Surrogate-model predictions

crystal  space group  system  method  remark  result
MgO  Fm-3m  Bi migration by the interstitial mechanism, rock-salt, charge +5  surrogate DFT-r2SCAN  -  migration barrier 4.03 eV
rutile SnO2  P4_2/mnm  diffusion of interstitial N, q = +2  ML-estimated DFT-HSE06  -  migration barrier 1.17 eV
beta-Ga2O3  C2/m  Br on O's site next to P on O's site  ML-DFT-HSE06  -  binding energy (positive if they attract) (Fermi level at the conduction band's bottom) 0.53 eV
zinc-blende GaAs  F-43m  Ge on Ga's site next to Mo on Ga's site  ML-predicted DFT-HSE06  -  binding energy (positive if they attract) (Ge_Ga(+1) + Mo_Ga(-1) → Ge_Ga–Mo_Ga(0)) 0.31 eV
bcc W  Im-3m  vacancy-mediated Br diffusion on the W sublattice  ML-DFT-r2SCAN  -  migration barrier 1.94 eV
diamond-cubic Ge  Fd-3m  C on Ge's site next to Zn on Ge's site  estimated DFT-HSE06  -  binding energy (positive if they attract) (C_Ge(0) + Zn_Ge(-2) → C_Ge–Zn_Ge(-2)) 0.4 eV
wurtzite ZnO  P63mc  Cl on O's site next to Sb on Zn's site  ML-estimated DFT-HSE06  -  binding energy (positive if they attract) (Fermi level at the conduction band's bottom) -0.59 eV
zinc-blende CdTe  F-43m  C on Te's site next to interstitial O  ML-DFT-HSE06  -  binding energy (positive if they attract) (Fermi level at mid-gap) 0.5 eV
Si2N2O  Cmc21  B on Si's site next to Mo on Si's site  ML-predicted DFT-HSE06  -  binding energy (positive if they attract) (B_Si(-1) + Mo_Si(+1) → B_Si–Mo_Si(0)) 1.14 eV
alpha-quartz SiO2  P3221  Te on O's site next to a vacancy of Si  ML-predicted DFT-HSE06  -  binding energy (positive if they attract) (Te_O(0) + v_Si(-1) → Te_O–v_Si(-1)) 7.38 eV
β-Si3N4  P63/m  Y on Si's site next to interstitial H  ML-estimated DFT-HSE06  -  binding energy (positive if they attract) (Y_Si(-1) + H_i(-1) → Y_Si–H_i(-2)) -0.19 eV
zinc-blende GaSb  F-43m  Ge_Ga-Mn_i complex  ML-DFT-HSE06  -  binding energy (positive if they attract) (between neutral defects) 0.17 eV
baddeleyite-type HfO2  -  Al_Hf-Ni_i complex  ML-DFT-HSE06  -  binding energy (positive if they attract) (Al_Hf(-1) + Ni_i(+1) → Al_Hf–Ni_i(0)) 1.17 eV
wurtzite BeO  P6_3mc  La_Be-F_i complex  ML-estimated DFT-HSE06  -  binding energy (positive if they attract) (between neutral defects) 7.72 eV
rutile TiO2  P4_2/mnm  B_Ti-Li_i complex  ML-DFT-HSE06  -  binding energy (positive if they attract) (B_Ti(0) + Li_i(+1) → B_Ti–Li_i(+1)) 0.52 eV
cubic Sc2O3  -  pair made of a Ta-for-Sc substitution and vanadium at an interstitial site  ML-estimated DFT-HSE06  shallow levels aren't counted  transition level above valence band (+2/+1) 4.1 eV